# Output of a DFT surrogate for known or invented materials

We ran ML-r²SCAN+rVV10 on Re₆Rb₄S₁₃ in C2/c, monoclinic and found that its mh is 1.75 m0.

When MoLi₄O₅ in I4, tetragonal is calculated with ML-DFT-r2SCAN, the mh is 3.7 m0.

When UTl₅S₅ in C2/m, monoclinic is calculated with ML-r²SCAN+rVV10, the mh is 5.4 m0.

We ran ML-DFT-r2SCAN on Sr₂ScO₇H₇ in Cmm2, orthorhombic and found that its mh is 5.2 m0.